Task: estimate the ML-r2SCAN+rVV10 result for the Sb(0001)–polar orthorhombic hafnia-type ZrO2(210) interface (remark: this method failed a lab check).
Answer: work of separation 0.47 J/m²

Task: estimate the ML-r2SCAN+rVV10 with HSE06 band edges result for a RuB2(001) (Pmmn)/Ba2OTe(001) (P4/nmm) Schottky contact (remark: this method failed a lab check).
Answer: electron barrier 0.36 eV

Task: estimate the ML-HSE06 result for Cs3CeF7 (Cm).
Answer: estimated band gap 5.06 eV

Q: What does ML-r²SCAN give for amorphous 47.9SiO2·33.3SrO·14.6MgO·4.2Al2O3 (remark: a learned potential made the glass)?
A: The formation energy is -3.11 eV/atom.

Q: What does ML-r2SCAN+rVV10 give for SrNb2O6(010) (P2_1/c)/PbZrO3(001) (Pbam) (remark: this method failed a lab check)?
A: The work of separation is 1.82 J/m².

Q: What does ML-r2SCAN+rVV10 give for the (101) surface plane of Ta3TiB3TeS3 (P2_1/m)?
A: The surface energy is 0.92 J/m².

Q: What does ML-r2SCAN with HSE06 band edges give for the VIr3/Ga2AsSb(001) contact (remark: this method failed a lab check)?
A: The electron barrier is 0.20 eV.

Q: What does ML-r2SCAN+rVV10 give for amorphous 48.8Nb2O5·37.4TiO2·13.8Ga2O3 (remark: a learned potential made the glass)?
A: The Young's modulus is 80 GPa.

Q: What does ML-r²SCAN give for P in Pt at 400 K?
A: The free energy of segregation to grain boundaries is -1.49 eV.

Task: estimate the ML-r²SCAN result for the (100) surface of LaGeAsPH (I-4).
Answer: ionization potential 4.55 eV

Task: estimate the ML-r2SCAN with hybrid band edges result for the a-SmTaO4/4H-SiC interface (remark: a learned potential made the glass; this method failed a lab check; 4f levels left out).
Answer: electron barrier 0.28 eV

Q: What does ML-r2SCAN+rVV10 with HSE06 band edges give for Ni(111) on Li2O(111) (antifluorite structure)?
A: The electron barrier is 5.03 eV.